Machine-learning estimates for possibly hypothetical materials (not first-principles results).

## La2Si2ON4 (space group P21, no. 4), N vacancy (V_N)
ML-r²SCAN with HSE06 band edges results
remark: further charges may be stable
transition level above valence band (+1/0): 3.26 eV

## WO3 (space group Pnma, no. 62), native W interstitial (W_i)
ML-r²SCAN+rVV10 with HSE06 band edges results
remark: further charges may be stable
transition level above valence band (+1/0): 2.97 eV

## ZnGa2O4 (space group Fd-3m, no. 227), substitutional F impurity at the O site (F_O)
ML-HSE06 hybrid DFT results
remark: further charges may be stable
transition level above valence band (+1/0): 4.42 eV

## LuNbO4 (space group C2/c, no. 15), Nb-on-Lu antisite (Nb_Lu)
ML-r²SCAN with HSE06 band edges results
remark: further charges may be stable
transition level above valence band (+1/0): 4.16 eV